Learned estimates of DFT results for real and hypothetical materials

compound & space group & functional & reflectance (650 nm) [%] \\
\hline
Sc2RhBi & Fm-3m & ML-r²SCAN & 43.6 \\
BaIr5Ti7 & Imm2 & ML-r²SCAN & 53.6 \\
Y2Rh3PdSn4 & P312 & ML-r²SCAN & 51.2 \\
Ca12Ag3Sb7Te9Pd5 & Pnma & ML-r2SCAN+rVV10 & 36.4 \\
Ti3Nb3Sn2 & I-4m2 & ML-r²SCAN & 56.7 \\
La3InO & Pm-3m & ML-r²SCAN & 64.1 \\
Mn16Ni47Be & I4/mmm & ML-r²SCAN & 58.1 \\
Sc3MgTe2AlGe2 & Amm2 & ML-r²SCAN & 46.1 \\
Pd8Ga2Bi & C2/m & ML-r²SCAN & 59.5 \\
TiTa4Mo & C2/m & ML-r²SCAN & 54.8 \\
Ba2ZnGa3Si4 & P-4m2 & ML-r²SCAN & 53.6 \\
TbPd5In2 & I4/mmm & ML-r²SCAN & 51.2 \\